crystal & functional & remark & unrelaxed W$_{sep}$ [J/m^2] \\
\hline
crystalline Zn$_3$TaC$_4$ on an a-HfO$_2$ substrate, with 7 O/nm² at the interface & ML-r²SCAN & a learned potential made the glass & 2.9 \\
largely disordered Y$_3$Mg on an a-ZrO$_2$ substrate, with 7 O/nm² at the interface & ML-r²SCAN & a learned potential made the glass & 4.2 \\
largely disordered Ca$_3$Ta on an a-ZrO$_2$ substrate, with 2 O/nm² at the interface & ML-r²SCAN & a learned potential made the glass & 4.1 \\
crystalline Ta$_3$HfN$_4$ on an a-HfO$_2$ substrate & ML-r²SCAN & a learned potential made the glass & 1.2 \\
largely disordered BePt on an a-HfSiO$_4$ substrate & ML-r²SCAN & a learned potential made the glass & 1.9 \\
crystalline TaAlN$_2$ on an a-ZrO$_2$ substrate & ML-r²SCAN & a learned potential made the glass & 2.7 \\
crystalline AlN on an a-ZrO$_2$ substrate, with 7 O/nm² at the interface & ML-r²SCAN & a learned potential made the glass & 4.4 \\
Ti3Zr on amorphous Al2O3 with 2 O/nm² between them & ML-r²SCAN & a learned potential made the glass & 3.5 \\
BaTa on an a-Al$_2$O$_3$ substrate, with 4.5 O/nm² at the interface & ML-r²SCAN & a learned potential made the glass & 2.1 \\
AlIr on an a-HfSiO$_4$ substrate, with 4.5 O/nm² at the interface & ML-r²SCAN & a learned potential made the glass & 2.4 \\
crystalline TiVC$_2$ on an a-Al$_2$O$_3$ substrate, with 4.5 O/nm² at the interface & ML-r²SCAN & a learned potential made the glass & 2.6 \\
SrIr on an a-Al$_2$O$_3$ substrate & ML-r²SCAN & a learned potential made the glass & 1.9 \\
crystalline NbZrC$_2$ on an a-Al$_2$O$_3$ substrate & ML-r²SCAN & a learned potential made the glass & 1.3 \\
Co$_3$Pt on an a-HfO$_2$ substrate, with 4.5 O/nm² at the interface & ML-r²SCAN & a learned potential made the glass & 2.5 \\
crystalline ZnMo on an a-Al$_2$O$_3$ substrate & ML-r²SCAN & a learned potential made the glass & 1.6 \\
Zn$_3$Zr on an a-SiO$_2$ substrate & ML-r²SCAN & a learned potential made the glass & 0.5 \\
crystalline Nb$_3$Ir on an a-HfO$_2$ substrate, with 4.5 O/nm² at the interface & ML-r²SCAN & a learned potential made the glass & 3.6 \\
largely disordered TaY on an a-HfO$_2$ substrate, with 2 O/nm² at the interface & ML-r²SCAN & a learned potential made the glass & 4.1 \\
Tc$_3$Al on an a-ZrO$_2$ substrate & ML-r²SCAN & a learned potential made the glass & 2.5 \\
crystalline Mo$_3$NbC$_4$ on an a-HfO$_2$ substrate, with 4.5 O/nm² at the interface & ML-r²SCAN & a learned potential made the glass & 2.9 \\
crystalline ZrAlN2 on amorphous SiO2 & ML-r²SCAN & a learned potential made the glass & 1.9 \\
crystalline MoOsC$_2$ on an a-HfO$_2$ substrate & ML-r²SCAN & a learned potential made the glass & 1.6 \\
TiSi on an a-HfO$_2$ substrate, with 2 O/nm² at the interface & ML-r²SCAN & a learned potential made the glass & 3.0 \\
largely disordered HfSr on an a-ZrO$_2$ substrate, with 2 O/nm² at the interface & ML-r²SCAN & a learned potential made the glass & 4.2 \\